# Learned estimates of DFT results for known or invented materials (not simulated directly)

- Ag1 F2 Mo1 O4 P1 (P2$_1$/m, #11): ML-r2SCAN+rVV10 energy advantage of parallel spin alignment over the best alternative arrangement -5 meV per magnetic atom
- KFeS2 (Immm), (110) surface: ML-r2SCAN+rVV10 energy of occupied surface states above the valence band maximum 0.187 eV
- Br2 H2 Mg1 Si2 (R$\bar{3}$m, #166): ML-r2SCAN+rVV10 vibrational Helmholtz free energy at 600 K -48 meV atom⁻¹
- Ni11 O16 Sb1 (P2/m, #10): ML-r2SCAN+U predicted slope of E$_g$ versus the natural logarithm of volume 0.82 eV
- Al1 Fe10 Hf4 In1 Ta4 (R$\bar{3}$m, #166): ML-r2SCAN maximum sphere-projected spin moment 1.76 μ_B
- Ag1 Hf2 In12 Pt12 Tb3 Zn3 (Fm$\bar{3}$m, #225): ML-r2SCAN L* 78.7
- Ba2RhIn (Amm2): ML-r2SCAN interband part of Im ε(ω) at a photon energy of 0.75 eV 29.2
- Cu1 Mn3 Ni4 (P4mm, #99): ML-r2SCAN absolute spin polarisation at the Fermi level 25.2 %
- CsNbV2O8 (P21/m): ML-r2SCAN separation of the two highest valence bands in the VBM spin channel 0.005 eV
- C1 Cu1 F2 Ni1 O3 (Pbcm, #57), at T = 300 K: ML-r2SCAN median heat-carrier lifetime 5.5 ps
- Ag2 Al1 Ge1 Rh4 (P31m, #157): ML-r2SCAN ρ$_{0λ}$ product 11.7 ×10⁻¹⁶ Ω m²
- O3 Ti1 Zn1 (R3c, #161), substitutional Cu impurity at the Zn site: ML-r2SCAN, against HSE06's band edges trap depth of the deepest defect level, relative to the nearest band edge 1.86 eV